ML-r2SCAN+rVV10 predicts that the (11-20) surface of ZrSnW2N6 in R3 has a work function of 4.86 eV.
ML-r²SCAN predicts that LaAu₄Al₈Si in P4mm, #99 has a plasma frequency of 4.40 eV.
ML-r2SCAN+rVV10 with HSE06 band edges gives an In(101) coating on BaO-ended cubic perovskite-structured BaSnO₃(001) a barrier height Φ_Bn of -0.46 eV.
ML-r²SCAN predicts that Mn2HfPtO6 in Cm has an electron effective mass of 1.41 m_e.